# Values estimated by a neural network for possibly hypothetical materials (not calculations)

We ran ML-HSE06+SOC on the In0.0625Ga0.9375Sb/ZnS0.3125Se0.125Te0.5625 interface, (001) orientation, at the in-plane lattice constant of InP (remark: this method failed a lab check) and found that its hole barrier from In0.0625Ga0.9375Sb into ZnS0.3125Se0.125Te0.5625 is 1.26 eV.
When In0.3125Al0.6875P/In0.125Al0.75Ga0.125As on GaAs(001) is calculated with ML-HSE06+SOC (remark: this method failed a lab check), the hole barrier from In0.3125Al0.6875P into In0.125Al0.75Ga0.125As is -0.46 eV.
When the In0.6875Al0.3125As0.8125P0.1875/In0.0625Al0.5625Ga0.375As0.5Sb0.5 interface, (001) orientation, at the in-plane lattice constant of InP is calculated with ML-HSE06+SOC (remark: this method failed a lab check), the hole barrier from In0.6875Al0.3125As0.8125P0.1875 into In0.0625Al0.5625Ga0.375As0.5Sb0.5 is -0.38 eV.
We ran ML-HSE06+SOC on Mg0.125Cd0.1875Zn0.6875O/In0.1875Ga0.8125N on GaN(10−10) (remark: this method failed a lab check) and found that its hole barrier from Mg0.125Cd0.1875Zn0.6875O into In0.1875Ga0.8125N is -0.16 eV.
When the AlAs0.4375Sb0.5625/In0.4375Al0.5625As interface, (001) orientation, at the in-plane lattice constant of In0.75Al0.25As is calculated with ML-HSE06+SOC (remark: this method failed a lab check), the hole barrier from AlAs0.4375Sb0.5625 into In0.4375Al0.5625As is 0.22 eV.
When the Si0.34375Ge0.65625/Si0.875Sn0.125 interface, (110) orientation, at the in-plane lattice constant of Si0.75Ge0.25 is calculated with ML-HSE06+SOC (remark: this method failed a lab check), the hole barrier from Si0.34375Ge0.65625 into Si0.875Sn0.125 is 0.18 eV.
When In0.0625Al0.125Ga0.8125As/In0.8125Al0.1875As0.3125Sb0.6875 on GaSb(110) is calculated with ML-HSE06+SOC (remark: this method failed a lab check), the hole barrier from In0.0625Al0.125Ga0.8125As into In0.8125Al0.1875As0.3125Sb0.6875 is -0.36 eV.
When the GaAs0.8125P0.1875/Al0.25Ga0.75As interface, (110) orientation, at the in-plane lattice constant of Al0.9375Ga0.0625P is calculated with ML-HSE06+SOC (remark: this method failed a lab check), the hole barrier from GaAs0.8125P0.1875 into Al0.25Ga0.75As is 0.04 eV.
We ran ML-HSE06+SOC on the GaAs0.75P0.25/Zn0.6875Mg0.3125Se interface, (001) orientation, at the in-plane lattice constant of GaAs (remark: this method failed a lab check) and found that its hole barrier from GaAs0.75P0.25 into Zn0.6875Mg0.3125Se is 1.08 eV.
We ran ML-HSE06+SOC on In0.5Ga0.5P/Al0.1875Ga0.8125As0.75P0.25 on GaAs0.125P0.875(001) (remark: this method failed a lab check) and found that its hole barrier from In0.5Ga0.5P into Al0.1875Ga0.8125As0.75P0.25 is -0.25 eV.
When the In0.75Ga0.25As0.75Sb0.25/Hg0.5625Zn0.4375S0.6875Se0.3125 interface, (110) orientation, at the in-plane lattice constant of GaSb is calculated with ML-HSE06+SOC (remark: this method failed a lab check), the hole barrier from In0.75Ga0.25As0.75Sb0.25 into Hg0.5625Zn0.4375S0.6875Se0.3125 is 0.72 eV.
We ran ML-HSE06+SOC on Si0.5Ge0.375Sn0.125/Si0.96875Ge0.03125 on Si0.25Ge0.75(001) (remark: this method failed a lab check) and found that its hole barrier from Si0.5Ge0.375Sn0.125 into Si0.96875Ge0.03125 is 0.41 eV.